Estimates, from a fitted model

ML-estimated band gap [eV]:
Ag1 In1 Sn1 Te4 0.70
Ge0.95Sn0.05O2 4.5
Li1 Sb1 Te3 0.50
SrGa0.4Al1.6Se4 3.6
Zn0.46Mn0.54Ga2Se4 2.4
O6 Pd1 Ta2 2.1
Mo1 S3 Zr1 0.68
O4 Ta1 3.3
Pd0.75Cu0.25HgSCl 1.6
Cd1 Se6 Sr2 Te1 1.6
As6 Cs9 Fe3 In1 0.8
Br1.7Cl1.3CsPb 2.6
H8RhC5Se2Br6 2.0
As2 Ce1 Li3 O8 3.6
Na1.98K0.02Sb4O11 3.4
Ag1 As2 Cs4 Ga3 Se4 1.8